Machine-learning estimates, not calculations

crystal; symmetry; case; functional; remark; result
diamond-cubic Ge; Fd-3m; interstitial Ni next to interstitial O; estimated HSE; -; binding energy (positive if they attract) (between neutral defects) 0.37 eV
ZrO2 (zirconium oxide); P21/c, #14; diffusion of interstitial Nb, monoclinic, q=0; estimated r²SCAN; -; migration barrier 2.56 eV
WSe2 (tungsten selenide); P63/mmc, #194; diffusion of interstitial P, bulk 2H, q=+1; ML-predicted HSE; -; migration barrier 1.02 eV
3C-SiC; -; Sb(C)-Al(Si) pair; ML-estimated HSE; -; binding energy (positive if they attract) (Fermi level at mid-gap) 0.61 eV
monoclinic HfO2; P21/c, #14; S(O)-B(Hf) pair; ML-HSE; shallow levels aren't counted; transition level above valence band (+7/+5) 0.68 eV
alpha-Al2O3; R-3c; N on O's site next to Te on O's site; surrogate HSE; -; binding energy (positive if they attract) (N_O(+3) + Te_O(+2) → N_O–Te_O(+5)) 0.5 eV
quartz (SiO2); P3221, #154; S(O)-P(Si) pair; ML-HSE; shallow levels aren't counted; transition level above valence band (+1/-1) 5.55 eV
β-Si3N4; P63/m, #176; V(N)-Be(Si) pair; ML-predicted HSE; -; binding energy (positive if they attract) (between neutral defects) 4.9 eV
wurtzite GaN; -; N(i)-Sr(Ga) pair; estimated HSE; -; binding energy (positive if they attract) (Sr_Ga(-1) + N_i(-1) → Sr_Ga–N_i(-2)) -0.24 eV
GeO2; P3121, #152; diffusion of interstitial Co, α-quartz, q=+1; estimated HSE; -; migration barrier 0.23 eV
wurtzite BeO; P63mc; Ni on Be's site next to interstitial C; ML-predicted HSE; -; binding energy (positive if they attract) (Ni_Be(-1) + C_i(-1) → Ni_Be–C_i(-2)) 1.79 eV
MgO (magnesium oxide); Fm-3m, #225; diffusion of interstitial Mn, rock-salt, q=+1; ML-predicted HSE; -; migration barrier 0.38 eV
diamond cubic Si; -; Li(i)-S(Si) pair; estimated HSE; -; binding energy (positive if they attract) (between neutral defects) 0.78 eV
cubic diamond (C); -; V(C)-Sb(C) pair; ML-estimated HSE; -; binding energy (positive if they attract) (between neutral defects) 12.13 eV
2H-WS2; P63/mmc; interstitial Cl next to interstitial Ni; ML-HSE; -; binding energy (positive if they attract) (Fermi level at the valence band's top) -0.29 eV
Y2O3 (yttrium oxide); Ia-3, #206; diffusion of interstitial Ar, bixbyite, q=0; ML-predicted r²SCAN; -; migration barrier 1.31 eV
h-BN; P63/mmc; In on B's site next to O on N's site; surrogate HSE; shallow levels aren't counted; transition level above valence band (+1/0) 3.28 eV
zinc blende GaSb; F-43m, #216; Si(Sb)-Re(Ga) pair; ML-HSE; -; binding energy (positive if they attract) (between neutral defects) 0.64 eV
2H-MoS2; P63/mmc, #194; Zr(Mo)-P(S) pair; ML-estimated HSE; -; binding energy (positive if they attract) (P_S(-1) + Zr_Mo(-2) + 3 h⁺ → P_S–Zr_Mo(0)) 0.17 eV
bixbyite In2O3; -; Ga(In)-C(In) pair; surrogate HSE; -; binding energy (positive if they attract) (C_In(+1) + Ga_In(0) → C_In–Ga_In(+1)) 0.33 eV
zinc blende GaP; -; C(P)-C(P) pair; ML-predicted HSE; shallow levels aren't counted; transition level above valence band (+1/-2) 0.45 eV
wurtzite AlN; P63mc, #186; Si(Al)-As(N) pair; ML-HSE; shallow levels aren't counted; transition level above valence band (+1/-1) 5.07 eV
A-La2O3; -; Sr(La)-Nb(La) pair; ML-estimated HSE; shallow levels aren't counted; transition level above valence band (-2/-3) 5.17 eV
AlAs (aluminum arsenide); F-43m, #216; diffusion of interstitial P, zinc-blende, q=+3; ML-predicted r²SCAN; -; migration barrier 1.31 eV